# Neural-network predictions

ML-r²SCAN run on tetragonal Sc₃VRu₄ (P4/mmm) finished: ratio of absorption cross-section to particle volume for a small sphere suspended in water at wavelengths of 700 to 1350 nm = 4.58 μm²/μm³
ML-r²SCAN run on orthorhombic ZrPtRuZn (Pmmm) finished: ratio of absorption cross-section to particle volume for a small sphere suspended in water at wavelengths of 700 to 1350 nm = 3.03 μm²/μm³
ML-r²SCAN run on Cs4Ca3La4Y6S15 (P4mm) finished: ratio of absorption cross-section to particle volume for a small sphere suspended in water at wavelengths of 700 to 1350 nm = 21.4 μm²/μm³
ML-r²SCAN run on tetragonal BaPt₂SnBi (P4/nmm) finished: ratio of absorption cross-section to particle volume for a small sphere suspended in water at wavelengths of 700 to 1350 nm = 6.31 μm²/μm³